ML-r2SCAN with HSE06 band edges predicts that TaMoN on ZnSe(001) (remark: this method failed a lab check) has an E_F − E_v at the interface of 1.16 eV.

ML-r2SCAN with HSE06 band edges gives a MnPt3 contact on AlN (0001) (remark: this method failed a lab check) an E_F − E_v at the interface of 2.40 eV.

ML-r2SCAN with HSE06 band edges predicts that an Y3Au2 contact on 3C-SiC (110) (remark: this method failed a lab check) has an E_F − E_v at the interface of 1.63 eV.

ML-r2SCAN with HSE06 band edges predicts that a Ru2Si contact on Cd2SeTe (001) (remark: this method failed a lab check) has an E_F − E_v at the interface of 0.94 eV.

ML-r2SCAN with HSE06 band edges gives a VSb2 contact on InGaAs2 (110) (remark: this method failed a lab check) an E_F − E_v at the interface of 0.48 eV.

ML-r2SCAN with HSE06 band edges predicts that WNi4 on AlGaSb2(001) (remark: this method failed a lab check) has an E_F − E_v at the interface of 0.28 eV.

ML-r2SCAN with HSE06 band edges predicts that ScB12 on CdZnTe2(110) (remark: this method failed a lab check) has an E_F − E_v at the interface of 1.06 eV.

ML-r2SCAN with HSE06 band edges gives a Ni2In contact on GaN (10-10) (remark: this method failed a lab check) an E_F − E_v at the interface of 1.84 eV.

ML-r2SCAN with HSE06 band edges gives an ErSi contact on InAs (110) (remark: this method failed a lab check; 4f levels left out) an E_F − E_v at the interface of 0.77 eV.

ML-r2SCAN with HSE06 band edges gives PtSb on Si(001), with segregated Hf (remark: this method failed a lab check) an E_F − E_v at the interface of 0.61 eV.

ML-r2SCAN with HSE06 band edges predicts that an ErSb contact on ZnTe (001) (remark: this method failed a lab check; 4f levels left out) has an E_F − E_v at the interface of 0.99 eV.

ML-r2SCAN with HSE06 band edges predicts that Mo3P on AlGaN2(000-1) (remark: this method failed a lab check) has an E_F − E_v at the interface of 2.40 eV.

ML-r2SCAN with HSE06 band edges gives a Ti2AlN contact on CdS (0001) (remark: this method failed a lab check) an E_F − E_v at the interface of 2.37 eV.

ML-r2SCAN with HSE06 band edges gives an IrO2 contact on α-Ga2O3 (0001) (remark: this method failed a lab check) an E_F − E_v at the interface of 2.12 eV.

ML-r2SCAN with HSE06 band edges predicts that a HfW2 contact on ZnTe (001) (remark: this method failed a lab check) has an E_F − E_v at the interface of 0.70 eV.

ML-r2SCAN with HSE06 band edges predicts that La2Ni3 on InAlP2(001) (remark: this method failed a lab check) has an E_F − E_v at the interface of 1.48 eV.

ML-r2SCAN with HSE06 band edges gives a TiAl2 contact on InAlAs2 (110) (remark: this method failed a lab check) an E_F − E_v at the interface of 0.99 eV.

ML-r2SCAN with HSE06 band edges predicts that an α-FeSi2 contact on 4H-SiC (000-1) (remark: this method failed a lab check) has an E_F − E_v at the interface of 1.85 eV.

ML-r2SCAN with HSE06 band edges gives a TiSe contact on InGaAs2 (001) (remark: this method failed a lab check) an E_F − E_v at the interface of 0.49 eV.

ML-r2SCAN with HSE06 band edges predicts that a NbPd3 contact on Ga2AsP (001) (remark: this method failed a lab check) has an E_F − E_v at the interface of 0.75 eV.

ML-r2SCAN with HSE06 band edges predicts that Ag3Sn on ZnTe(001) (remark: this method failed a lab check) has an E_F − E_v at the interface of 0.73 eV.

ML-r2SCAN with HSE06 band edges predicts that a BaSi6 contact on CdS (0001) (remark: this method failed a lab check) has an E_F − E_v at the interface of 2.61 eV.

ML-r2SCAN with HSE06 band edges predicts that a V2AlC contact on Ge (001) (remark: this method failed a lab check) has an E_F − E_v at the interface of 0.13 eV.

ML-r2SCAN with HSE06 band edges gives a ScPd contact on β-Ga2O3 (010) (remark: this method failed a lab check) an E_F − E_v at the interface of 4.14 eV.